# Properties predicted by machine learning for possibly hypothetical materials (not first-principles results)

We ran ML-r²SCAN on tetragonal Sr3Ni2B2N3 in I4/mmm, #139 and found that its mean phonon frequency is 341 cm-1.